Machine-learning estimates, not calculations

BaMgF₄(010) [Cmc2₁] on a Ba₂ZnN₂(001) [I4/mmm] substrate | ML-predicted r2SCAN+rVV10 | work of separation 0.65 J m-2
BaPd(010) [Cmcm] on an AgI(110) [F-43m] substrate | ML-predicted r2SCAN+rVV10 (remark: this method failed a lab check: work of separation) | work of separation 1.08 J m-2
Co(0001) bonded to CoSi(001) | ML-predicted r2SCAN+rVV10 (remark: this method has passed no lab check, and failed one on pairs that react) | work of separation 3.99 J m-2
W(100) [Im-3m] on a NaLuS₂(10-14) [R-3m] substrate | ML-predicted r2SCAN+rVV10 (remark: this method failed a lab check: work of separation) | work of separation 1.57 J m-2
Re(0001) [P6₃/mmc] on a CdS(0001)B [P6₃mc] substrate | ML-predicted r2SCAN+rVV10 (remark: this method failed a lab check: work of separation) | work of separation 2.63 J m-2
Cr₃Si(100) [Pm-3n] on an Ag(100) [Fm-3m] substrate | ML-predicted r2SCAN+rVV10 | work of separation 2.56 J m-2
Fm-3m ThGe(100) on I4/mcm Hf2Si(001) | ML-predicted r2SCAN+rVV10 | work of separation 3.22 J m-2
PtGe₂(110) [Pnnm] on a PdAs₂(111) [Pa-3] substrate | ML-predicted r2SCAN+rVV10 | work of separation 1.82 J m-2
Pd₂Si(0001) [P-62m] on a SrIn₂O₄(100) [Pnma] substrate | ML-predicted r2SCAN+rVV10 (remark: this method failed a lab check: work of separation) | work of separation 2.39 J m-2
I4/mcm V5Si3(100) on Fm-3m NdTe(100) | ML-predicted r2SCAN+rVV10 | work of separation 2.37 J m-2
CaZn₂P₂(0001) [P-3m1] on a PbF₂(111) [Fm-3m] substrate | ML-predicted r2SCAN+rVV10 | work of separation 0.96 J m-2
GeO₂(10-10) [P3₁21] on a TiO₂(101) [I4₁/amd] substrate | ML-predicted r2SCAN+rVV10 | work of separation 2.06 J m-2
Ge(100) [Fd-3m] on an InGaSb₂(001) [P-4m2] [zincblende (100)] substrate | ML-predicted r2SCAN+rVV10 | work of separation 1.35 J m-2
P63/mmc Lu(10-10) on Pm-3m TiIr3(110) | ML-predicted r2SCAN+rVV10 | work of separation 5.32 J m-2
W(110) [Pm-3n] on a ScNi₂(110) [Fd-3m] substrate | ML-predicted r2SCAN+rVV10 | work of separation 6.02 J m-2
TiRe(111) [Pm-3m] on a MgPd(110) [Pm-3m] substrate | ML-predicted r2SCAN+rVV10 | work of separation 3.09 J m-2